Surrogate-model predictions for possibly hypothetical materials.

ML-r2SCAN+rVV10 run on I4/m Ti4O5(001) with an Im-3m W(110) overlayer (remark: this method failed a lab check) finished: work of separation = 2.85 J/m2
ML-r2SCAN+rVV10 with HSE06 band edges run on La(001) on top of rock salt-type BaO(001) finished: n-type Schottky barrier height = -0.07 eV
ML-DFT-r2SCAN run on NbZrFeCaO7(100) slab (P2_1, #4) finished: ionization potential (IP) = 6.12 eV
ML-r2SCAN with hybrid band edges run on amorphous Er0.5Zn0.5O0.91N0.23/single-layer MoS2 gate stack (remark: a learned potential made the glass; this method failed a lab check; 4f levels left out) finished: electron injection barrier = 1.88 eV
ML-DFT-r2SCAN run on BeCo2(001) slab (I4/mmm, #139) finished: CH3 adsorption energy using the regularized-restored SCAN (r²SCAN) functional = 0.36 eV
ML-DFT-r2SCAN run on SrCdNi2S4 (I-4, #82), Ni_Cd + Cd_Ni antisite pair, charge: 0 finished: formation energy of a close antisite pair = 0.65 eV
ML-DFT-r2SCAN run on HgTl2Rb2H4S5 (P2_1, #4) finished: K0 = 13.2 GPa
an ML model of the study of adsorption in HSE06 (starting from r2SCAN's structures) run on Nb8Ra2O11(001) slab (I4/mmm, #139) finished: CO adsorption energy (HSE06) = -1.95 eV
ML-DFT-r2SCAN run on Ag2Mg9Sr(101) slab (I4_1/amd, #141) finished: vacuum work function = 3.41 eV
ML-r2SCAN with HSE06's shift run on amorphous P18Te63Se19 (remark: a learned potential made the glass; this method failed a lab check) finished: predicted Tauc band gap = 0.63 eV
an ML model of a learned potential run on a-Ge–Sb–Te (24 at.% Ge, 16 at.% Sb and 60 at.% Te) finished: mass per unit volume = 5.72 g/cm^3
ML-DFT-r2SCAN run on In2FeY6 (P312, #149) finished: predicted band gap = 0.00 eV
ML-r2SCAN+D4 run on VBeCsS3 (P6_3/mmc, #194) finished: lattice contribution to the thermal conductivity at 300 K (directional average, single isotope per element, r2SCAN + BTE) = 5.3 W/m-K
ML-r2SCAN+rVV10 run on P-3m1 V5Te6(10-10) with an I4/mmm Pt2Si(101) overlayer (remark: this method failed a lab check) finished: work of separation = 1.47 J/m2
ML-r2SCAN+rVV10 with HSE06 band edges run on I4/mmm TiGa3(112)/Pnma LaGaO3(110) stack (remark: this method failed a lab check) finished: n-type Schottky barrier height = 1.90 eV
ML-r2SCAN+D3 run on amorphous Ge30Si14Ga18Te38 (remark: a learned potential made the glass) finished: formation energy per atom (ΔEf) = -0.05 eV atom⁻¹